# Neural-network predictions for known or invented materials (not calculations)

When amorphous Be0.9Zr0.1O1.1 on monolayer WS2 is calculated with ML-r2SCAN with hybrid band edges (remark: a learned potential made the glass; this method failed a lab check), the conduction-band offset ΔE_c (Be0.9Zr0.1O1.1 relative to WS2) is 3.03 eV.
When amorphous Ga0.8Nd0.2O1.5 on InAs is calculated with ML-r2SCAN with hybrid band edges (remark: a learned potential made the glass; this method failed a lab check; 4f levels left out), the conduction-band offset ΔE_c (Ga0.8Nd0.2O1.5 relative to InAs) is 1.80 eV.
When the monolayer MoS2–amorphous GaBO3 interface is calculated with ML-r2SCAN with hybrid band edges (remark: a learned potential made the glass; this method failed a lab check), the conduction-band offset ΔE_c (GaBO3 relative to MoS2) is 1.29 eV.
We ran ML-r2SCAN with hybrid band edges on the GaAs–amorphous NbN0.65O1.52 interface (remark: a learned potential made the glass; this method failed a lab check) and found that its conduction-band offset ΔE_c (Nb1O1.52N0.65 relative to GaAs) is 0.18 eV.